# Machine-learning estimates for known or invented materials (not calculations)

We ran ML-r²SCAN+U+rVV10 and HSE06 on Rb3LiV3Cl13 [No. 166] and found that its high-frequency dielectric constant ε_∞ is 3.04.